compound; method; remark; unrelaxed interfacial separation energy per unit area [J/m2]
a-ZrO2–crystalline PtNb interface; ML-r²SCAN; a learned potential made the glass; 3.69